Surrogate-model predictions

formula	functional	remark	work of separation [J m-2]
Cmcm Pd3S(110) on P212121 Ag2SiO3(011)	ML-r²SCAN+rVV10	this method failed a lab check: work of separation	1.8
TaO<sub>2</sub>(100)/PtSi(100) junction	ML-r²SCAN+rVV10	-	1.5
hexagonal CdSe(10-10)/Ba<sub>2</sub>ZnAs<sub>2</sub>(010) junction	ML-r²SCAN+rVV10	-	0.8
Ni(111)/AuSn(0001) junction	ML-r²SCAN+rVV10	-	2.7
TbTe(100)/NaBr(100) junction	ML-r²SCAN+rVV10	this method failed a lab check: work of separation	0.5
I-4 ZnAl2Se4(001) on I41/a SrZnF4(001)	ML-r²SCAN+rVV10	-	1.2
Co<sub>2</sub>B(110)/AlF<sub>3</sub>(01-12) junction	ML-r²SCAN+rVV10	this method failed a lab check: work of separation	0.8
Pm-3m NdB6(111) on P63/mmc La(0001)	ML-r²SCAN+rVV10	-	2.2